Rough figures, taken from calculations and perturbed at random

Within approximate HSE06, the nearest-neighbour configuration of a single O vacancy and a vacancy on the O sublattice in hexagonal GeO2 (remark: v_O–v_O(+4) may not be converged) is found to have a pair binding energy (v_O(+2) + v_O(+2) → v_O–v_O(+4)) of 0.09 eV.
A nearest-neighbor pair of the In vacancy and substitutional C on the P sublattice in zinc-blende InP (space group F-43m) was studied in approximate HSE06 (remark: C_P–v_In(+3) can rearrange into a lower defect; C_P–v_In can rearrange into a lower defect; v_In(0) can rearrange into a lower defect; the host may rearrange around v_In(0); v_In can rearrange into a lower defect), where its binding energy at E_F = the valence band's top equals 2.42 eV.
A complex of substitutional carbon on the oxygen sublattice and titanium substituting for aluminum in α-Al2O3 was studied in approximate HSE06, where its binding energy, neutral complex from neutral partners equals 1.86 eV.
Ni at an interstitial site and substitutional As on the Si site side by side in diamond cubic Si (space group Fd-3m) was studied in approximate HSE06 (remark: As_Si–Ni_i(0) is lower with its parts further apart), where its binding energy (attraction positive) for As_Si(+1) + Ni_i(0) + e⁻ → As_Si–Ni_i(0) equals -0.18 eV.
The 1NN complex of the O_i defect with Mg occupying one Si site in 4H-SiC was studied in approximate HSE06, where its association energy for Mg_Si(0) + O_i(+1) → Mg_Si–O_i(+1) equals 1.79 eV.
A complex of Zr substituting for Ga and the O vacancy in β-Ga2O3 was studied in approximate HSE06, where its binding energy (positive if they attract) (between neutral defects) equals -0.91 eV.
Within approximate HSE06, a nearest-neighbor pair of hafnium on the silicon site and fluorine in place of one oxygen atom in low quartz (SiO2) (remark: the host may rearrange around F_O(0)) is found to have a charge-neutral pair binding energy of 0.64 eV.
Within approximate HSE06, the first-neighbour pair formed by Sn substituting for Hf and a single La atom replacing Hf in m-HfO2 is found to have a pair binding energy (La_Hf(-1) + Sn_Hf(0) → La_Hf–Sn_Hf(-1)) of 0.13 eV.
Within approximate HSE06, Na at a site normally held by Cd immediately neighbouring one Ag atom in place of a host Cd atom in zinc-blende CdTe is found to have a neutral-state association energy of 0.94 eV.
Substitutional Sn on the In site with one Li atom in place of a host Zn atom as its nearest neighbour in InGaZnO4 (space group P2/m) (an ordered alloy) was studied in approximate HSE06, where its complex binding energy with E_F at the valence band's top equals -0.27 eV.
Within approximate HSE06, an As atom occupying a C site paired with As in place of one C atom in cubic diamond (C) is found to have a fixed-charge binding energy (q = +2) of -3.29 eV.
A nearest-neighbor pair of a missing nitrogen atom and substitutional hafnium on the silicon sublattice in beta-Si3N4 (space group P63/m) was studied in approximate HSE06, where its defect-pair binding energy for Hf_Si(-1) + v_N(-2) → Hf_Si–v_N(-3) equals 1.57 eV.